Rough figures, taken from calculations and perturbed at random

* monoclinic ZrO₂ (P2₁/c), pair made of an oxygen vacancy and gallium on the zirconium site: approximate HSE E(2−/3−) - E_VBM 4.92 eV
* alpha-Al₂O₃ (R3̄c), pair made of titanium on the aluminum site and silicon on the aluminum site: approximate HSE E(−/2−) - E_VBM 6.86 eV
* zinc-blende ZnS (F4̄3m), pair made of chlorine on the sulfur site and aluminum on the zinc site: approximate HSE (remark: Al_Zn–Cl_S(+2) is lower with its parts further apart; the host may rearrange around Al_Zn–Cl_S(0)) E_CBM - E(2+/0) 0.6 eV
* 4H-SiC, pair made of boron on the carbon site and boron on the carbon site: approximate HSE (remark: B_C–B_C(+4) may not be converged; at or just beyond a band edge in HSE06) E(4+/+) - E_VBM 0.17 eV
* polar orthorhombic HfO₂ (Pca2₁), pair made of an oxygen vacancy and silicon on the hafnium site: approximate HSE association energy (neutral pair from neutral constituents, > 0 is attractive) 0.66 eV
* 2H-MoS2 (P63/mmc), interstitial H next to interstitial H: approximate HSE association energy (neutral pair from neutral constituents, > 0 is attractive) 2.77 eV
* zinc-blende GaP (F4̄3m), Kᵢ diffusion, +1 charge state: approximate r²SCAN ΔE_m for 3D migration 1.25 eV
* hexagonal La₂O₃ (P3̄m1), pair made of nitrogen on the oxygen site and germanium on the lanthanum site: approximate HSE (remark: some electrons of Ge_La–N_O(-4) may be the host's own) association energy (Ge_{La}³⁻ + N_{O}⁻ ⇌ (Ge_{La}-N_{O})⁴⁻, > 0 is attractive) 0.73 eV